ML estimates for known or invented materials

At the ML-r²SCAN level, HfZr2Zn [P4/mmm, tetragonal] shows an elastic tensor component C66 of 45 GPa.
At the ML-r²SCAN level, Hf5Ta3Fe3GeN13 [P4/mmm, tetragonal] shows an elastic tensor component C66 of 152 GPa.
According to ML-r²SCAN, Al2CuZnAs2O2 [P-4m2, tetragonal] has an elastic tensor component C66 of 50 GPa.
At the ML-r²SCAN level, yavapaiite-type BaHf(PO4)2 shows an elastic tensor component C66 of 37 GPa.
According to ML-r²SCAN, Sr8Mg5Zn3Ge9Pt15 [Ibam] has an elastic tensor component C66 of 28 GPa.
At the ML-r2SCAN+U level, Cs2VF4 [I4/mmm, tetragonal] shows an elastic tensor component C66 of 19 GPa.
According to ML-r²SCAN, SrNiOTe [P4/nmm, tetragonal] has an elastic tensor component C66 of 38 GPa.
At the ML-r²SCAN level, Li23Nb8O32 [Cm, monoclinic] shows an elastic tensor component C66 of 58 GPa.
At the ML-r²SCAN level, HfCr2P [Cmcm] shows an elastic tensor component C66 of 108 GPa.
According to ML-r²SCAN, CaAg3Si [P4mm, tetragonal] has an elastic tensor component C66 of 24 GPa.
According to ML-r²SCAN, ScNi2 [Immm] has an elastic tensor component C66 of 63 GPa.
At the ML-r²SCAN level, NaSbP2S6 [P2_1/c, monoclinic] shows an elastic tensor component C66 of 9 GPa.
According to ML-r²SCAN, AgZnPO4 [Pna2_1, orthorhombic] has an elastic tensor component C66 of 19 GPa.
At the ML-r²SCAN level, Si5GeSb [P4/mmm, tetragonal] shows an elastic tensor component C66 of 44 GPa.
At the ML-r2SCAN+rVV10 level, Zn2Te7Cl6 [Pnnm, orthorhombic] shows an elastic tensor component C66 of 8 GPa.
According to ML-r²SCAN, Y3PtIn2 [P4/mmm] has an elastic tensor component C66 of 42 GPa.
At the ML-r²SCAN level, SrY4Te5 [C2/m, monoclinic] shows an elastic tensor component C66 of 33 GPa.
At the ML-r²SCAN level, BaYCuO3 [P21/m] shows an elastic tensor component C66 of 28 GPa.
At the ML-r²SCAN level, CH6ClNO [Pbcm] shows an elastic tensor component C66 of 7 GPa.
According to ML-r²SCAN, Ca4ZrSi3Ge4O20 [P-1] has an elastic tensor component C66 of 61 GPa.
At the ML-r²SCAN level, SnTi6S12 [C2/m, monoclinic] shows an elastic tensor component C66 of 33 GPa.
At the ML-r²SCAN level, YZn2GaGe [Imm2, orthorhombic] shows an elastic tensor component C66 of 42 GPa.
At the ML-r²SCAN level, ZrSeO3 [P2_1/c, monoclinic] shows an elastic tensor component C66 of 49 GPa.
At the ML-r2SCAN+rVV10 level, Ge20H16N4O16La2 [P-1] shows an elastic tensor component C66 of 16 GPa.
According to ML-r²SCAN, PuScSn3Ge3 [Cm, monoclinic] has an elastic tensor component C66 of 41 GPa.
At the ML-r2SCAN+U level, BaSr7Mn2Ge6O24 [Amm2, orthorhombic] shows an elastic tensor component C66 of 111 GPa.
At the ML-r²SCAN level, CaSO4 [Pnma, orthorhombic] shows an elastic tensor component C66 of 33 GPa.
According to ML-r²SCAN, Sr2Zn2Bi3 [C2/m, monoclinic] has an elastic tensor component C66 of 23 GPa.
At the ML-r2SCAN+U level, Fe13Ti7O30 [P1, triclinic] shows an elastic tensor component C66 of 73 GPa.
According to ML-r²SCAN, Ge2Pt9Cu [P4/mmm, tetragonal] has an elastic tensor component C66 of 88 GPa.
According to ML-r²SCAN, Hf3Sc23Co21Ir2 [P1, triclinic] has an elastic tensor component C66 of 64 GPa.
At the ML-r2SCAN+U level, RbLiMnO2 [C2/m, monoclinic] shows an elastic tensor component C66 of 26 GPa.